{"compound": "tetragonal Ag2InGaTe4", "space_group": "I-4", "system": "Si atom occupying a Ga lattice site", "method": "ML-HSE", "remark": "further charges may be stable", "transition level ε(+/0) measured from the VBM [eV]": 1.15}
{"compound": "CuAlP2Se6", "space_group": "R3", "system": "Br on Se's site", "method": "ML-r2SCAN+rVV10 with HSE06 band edges", "remark": "further charges may be stable", "transition level ε(+/0) measured from the VBM [eV]": 1.01}
{"compound": "rhombohedral InAlP2", "space_group": "R3m", "system": "P interstitial", "method": "ML-r2SCAN with HSE06 band edges", "remark": "further charges may be stable", "transition level ε(+/0) measured from the VBM [eV]": 0.83}
{"compound": "trigonal RaGeTeO6", "space_group": "P312", "system": "Te antisite on the Ge site", "method": "ML-r2SCAN with HSE06 band edges", "remark": "further charges may be stable", "transition level ε(+/0) measured from the VBM [eV]": 3.16}